Estimated by a model fitted to DFT

{"formula": "P21/c La2SiO5(100) covered by Im-3m Ra(100)", "xc": "estimated r²SCAN+rVV10", "remark": "this method failed a lab check: work of separation", "separation work [J/m2]": 0.73}
{"formula": "Al(001) on a ZnTiO3(0001) (ilmenite structure) substrate", "xc": "estimated r²SCAN+rVV10", "remark": "this method failed a lab check: a work of adhesion's change between two substrates", "ideal work of separation (W_sep) [J/m2]": 1.06}
{"formula": "P-4m2 InGaAs2(100) [zincblende (110)] on I4mm BaSrTi2O6(110) [perovskite (100)]", "xc": "estimated r²SCAN+rVV10", "separation work [J/m2]": 0.69}
{"formula": "Cmcm YSi(010) on Fd-3m Si(110)", "xc": "estimated r²SCAN+rVV10", "remark": "this method failed a lab check: work of separation", "separation work [J/m2]": 2.19}
{"formula": "NiAl(110) on an AlF3(10−10) (rhombohedral trifluoride structure) substrate", "xc": "estimated r²SCAN+rVV10", "remark": "this method failed a lab check: a work of adhesion's change between two substrates", "ideal work of separation (W_sep) [J/m2]": 0.26}
{"formula": "Pm-3m YAg(100) on Fm-3m Cu(111)", "xc": "estimated r²SCAN+rVV10", "separation work [J/m2]": 2.96}
{"formula": "Pnma TiSi(110) covered by Im-3m Fe(110)", "xc": "estimated r²SCAN+rVV10", "separation work [J/m2]": 3.5}
{"formula": "F-43m CuI(110) covered by F-43m ErNiSb(110)", "xc": "estimated r²SCAN+rVV10", "separation work [J/m2]": 1.48}
{"formula": "Pbcn W2C(010) covered by Pm-3m YPd3(111)", "xc": "estimated r²SCAN+rVV10", "separation work [J/m2]": 3.9}
{"formula": "I4/mcm Ta2Ni(101) on Pm-3m ScPt3(100)", "xc": "estimated r²SCAN+rVV10", "separation work [J/m2]": 5.08}
{"formula": "P42/nmc ZrO2(101) covered by Pnma Co2Si(001)", "xc": "estimated r²SCAN+rVV10", "remark": "this method failed a lab check: work of separation", "separation work [J/m2]": 1.25}
{"formula": "Na(110) on a ZrO2(001) (baddeleyite structure) substrate", "xc": "estimated r²SCAN+rVV10", "remark": "this method failed a lab check: a work of adhesion's change between two substrates", "ideal work of separation (W_sep) [J/m2]": 0.78}